- Nb3CSbN (P-3m1): ML-r2SCAN meta-GGA estimated band gap 0.0 eV
- GaAlCl6 (Imma): ML-r2SCAN meta-GGA bulk modulus B_0 17 GPa
- tetragonal ScAg₄ (I4/m): ML-r2SCAN meta-GGA formation energy per atom -0.2 eV per atom
- BiLu₀.₅Al₀.₅O₃/Pb₀.₅Sr₀.₅ZrO₃ (substrate: CaHfO₃(001)): an ML model of a dielectric-dependent hybrid + SOC (remark: this method failed a lab check) valence band step from the second layer to the first layer -0.4 eV
- Hf2Ni on AlGaSb2(001): ML-r2SCAN meta-GGA specific interface energy γ_i 0.3 J m⁻²
- amorphous SiO₂/HfO₂ with a mixed-oxide dipole layer (75% Gd, 25% Ag): ML-r2SCAN meta-GGA (remark: a learned potential made the glass; this method failed a lab check; the HfO2 is largely crystalline) ΔVt -0.72 V
- Fd3̄m Mg₂GeO₄(110) deposited on P4/nmm Bi₂OS₂(001): ML-r²SCAN+rVV10 (remark: this method failed a lab check) work per unit area to separate the interface into two free surfaces 1.0 J m⁻²
- orthorhombic Ni₃Zr₂O₇ (001) surface (Cmcm): ML-r²SCAN+rVV10 surface energy per unit area 1.4 J m⁻²
- trigonal Tb₄Ho₆Zn₅Pt₅Rh₅ (P321): ML-r2SCAN meta-GGA formation energy per atom -1.0 eV per atom
- interface between AgMg(110) and LaOCl(001): ML-r²SCAN+rVV10 (remark: this method failed a lab check) reversible work per unit area to separate the interface into two free surfaces 0.3 J m⁻²
- a-SiBMgON (33.6 at.% Si, 1.8 at.% B, 1.5 at.% Mg, 46 at.% O and 17 at.% N): ML-r²SCAN+rVV10 (remark: a learned potential made the glass) formation energy per atom (E_form) -2.3 eV per atom
- a-SiTaON (26.2 at.% Si, 9.2 at.% Ta, 43.3 at.% O and 21.3 at.% N): ML-r²SCAN with HSE06's shift (remark: a learned potential made the glass; this method failed a lab check) estimated E_Tauc 3.8 eV
- monoclinic SiSeS (P2₁/c), Cr at the Si position: ML-HSE06 hybrid DFT (remark: further charges may be stable) donor level (+1/0) above E_v 0.1 eV
- tetragonal FeGeSb₉Te₈ (I4̄): ML-r²SCAN+rVV10 bulk modulus B_0 33 GPa
- P4/nmm SrHCl(001) deposited on Fd3̄m MgAl₂O₄(100): ML-r²SCAN+rVV10 (remark: this method failed a lab check) work per unit area to separate the interface into two free surfaces 1.1 J m⁻²
- monoclinic ScB₂C₈ (C2/c): ML-HSE06 hybrid DFT estimated band gap 0.0 eV